Machine-learning estimates for materials that may not exist (not calculations)

ML-DFT (r2SCAN) run on Ru2SrGa (#55) finished: mean linear CTE at room temperature = 10 ppm/°C
ML-r²SCAN+rVV10 run on Na2HfGeO5 (#111) finished: K_0 = 97 GPa
ML-DFT (r2SCAN) run on TbNi4Cu (#187), neutral Cu vacancy (V_{Cu}), μ_Cu at the Cu-rich limit finished: defect formation energy = 1.3 eV
ML-r²SCAN+rVV10 run on K5H3Br2 (C2/m), at 300 K finished: isotopically pure lattice thermal conductivity = 1.3 W/(m K)